Approximate values from a learned model for real and hypothetical materials (not calculations):

Within ML-r²SCAN, MnPt6S (P4/mmm) is found to have a spin-orbit-corrected formation energy per atom of -0.23 eV atom⁻¹.

Within ML-r²SCAN, GdO(OH) (gadolinium oxide hydroxide) (P21/m, #11) is found to have a phonon contribution to the Helmholtz free energy (T = 50 K) of 113.6 meV atom⁻¹.